Estimates, from a fitted model

# ML-estimated band gap energy [eV]; ML-estimated formation enthalpy per atom [eV atom⁻¹]
InAs₀.₆₉Sb₀.₃₁, 0.16, -0.24
Rh₆CdS₈I₄, 1.11, -0.53
monoclinic Lu₂Se₃ (Cc, No. 9), 2.29, -2.0
NaAsP₂S₆, 2.54, -0.50
Rb₄.₉₂Cs₀.₀₈Te₃, 1.61, -1.1
Dy₄Te₃Se₄, 0.97, -1.8
AlKTe₂, 2.66, -1.0
OsAs4, 0.29, -0.25